Estimates, from a fitted model

For each compound: ML-estimated static relative permittivity; ML-estimated atomic volume [Å³]
Ba2GdNbCe0.0162Ga0.0018Se6.04: 27.8, 28.0
Sr2Y2O5: 16.0, 15.68
TiV2O7: 22.5, 15.24
Ca3In2GaP5: 17.4, 23.0
LiMo2PS9: 7.8, 23.3
Sr3Ta2ZnO9: 32.2, 12.89
CuMnO6Y2: 16.6, 11.12
GdMnBr3: 9.1, 28.4